Estimated by a model fitted to DFT

surrogate HSE predicts that the Sc(Si)–Zr(Si) complex in quartz (SiO₂) in P3₂21 has a pairing energy (Fermi energy at the conduction band edge, positive = bound) of -0.46 eV. ML-HSE predicts that the Be(Si)–Zn(C) complex in zincblende SiC has a pairing energy (Be(Si)⁻¹ + Zn(C)⁰ ⇌ (Be(Si)–Zn(C))⁻¹, positive = bound) of 2.23 eV. surrogate HSE predicts that Pd migration by the interstitial mechanism in ZrSiO4 in I41/amd (zircon-type, charge +2) has a migration barrier of 0.88 eV. surrogate HSE predicts that diffusion of interstitial Mn in ordered ferroelectric Hf₀.₅Zr₀.₅O₂ (3+ charge state) has a migration barrier of 2.25 eV. ML-predicted HSE gives the Be(Hf)–Cd(Hf) complex in monoclinic HfO₂ (remark: shallow levels aren't counted) a transition level ε(-2/-4) measured from the VBM of 2.14 eV. ML-estimated HSE predicts that Cu migration by the interstitial mechanism in BeO in P63mc (wurtzite, charge +2) has a migration barrier of 1.09 eV. ML-predicted HSE gives the Hf(Mg)–Ti(Mg) complex in MgO (remark: shallow levels aren't counted) a transition level ε(+3/+2) measured from the VBM of 3.88 eV. estimated HSE predicts that Al on Si's site next to K on Si's site in HfSiO4 in I41/amd has a pairing energy (Al(Si)⁻¹ + K(Si)⁰ ⇌ (Al(Si)–K(Si))⁻¹, positive = bound) of 0.43 eV. surrogate HSE predicts that the V(In)–Feᵢ complex in InP has a pairing energy (V(In)⁻³ + Feᵢ⁺¹ ⇌ (V(In)–Feᵢ)⁻², positive = bound) of 1.91 eV. ML-estimated HSE predicts that the Mo(Ga)–Beᵢ complex in GaN has a pairing energy (Mo(Ga)⁰ + Beᵢ⁺² + e⁻ ⇌ (Mo(Ga)–Beᵢ)⁺¹, positive = bound) of 1.03 eV. surrogate HSE predicts that the P(O)–Ti(Ga) complex in monoclinic Ga₂O₃ has a pairing energy (Fermi energy at the conduction band edge, positive = bound) of -0.14 eV. ML-estimated HSE gives the Feᵢ–Oᵢ complex in Si a pairing energy (Feᵢ⁺¹ + Oᵢ⁰ ⇌ (Feᵢ–Oᵢ)⁺¹, positive = bound) of 0.44 eV.